# ML estimates

| compound | theory | result |
|---|---|---|
| BaSnO3(100)/CuInS2(110) junction | ML-r²SCAN+rVV10 with HSE06 band edges | hole barrier from BaSnO3 into CuInS2 -1.96 eV |
| WS2(0001)/ZnTe(110) junction | ML-r²SCAN+rVV10 with HSE06 band edges | hole barrier from WS2 into ZnTe -0.04 eV |